Predictions of a model fitted to DFT for real and hypothetical materials

Formula	Method	Remark	Interface separation energy [J m-2]
film of Ca3BiN (110) (Pm-3m) on Ga (001) (Cmce)	ML-r2SCAN+rVV10	this method failed a lab check	1.2
Pnma Sr2Sn(001) on I41/a SrAu2O4(110), fit 2	ML-r2SCAN+rVV10	this method failed a lab check	3.4
film of Ni (111) (Fm-3m) on YPO4 (100) (I4_1/amd)	ML-r2SCAN+rVV10	this method failed a lab check	1.0
film of Ni3Sn4 (100) (C2/m) on AlP (110) (F-43m)	ML-r2SCAN+rVV10	this method failed a lab check	1.9